Learned estimates of DFT results for possibly hypothetical materials.

ML-HSE06 run on MgGa2Se4 (I-4) finished: predicted band gap E_g = 2.96 eV
ML-HSEsol run on RaBi2Te4 (radium bismuth telluride) (I-42d, No. 122) finished: predicted band gap E_g = 1.08 eV
ML-GW (G0W0@HSE06) run on AlTa3O9 (aluminum tantalum oxide) (P-6c2, No. 188) finished: predicted band gap E_g = 7.36 eV
ML-HSE06 run on CsCaNbO4 (cesium calcium niobium oxide) (Pnma, No. 62) finished: predicted band gap E_g = 5.88 eV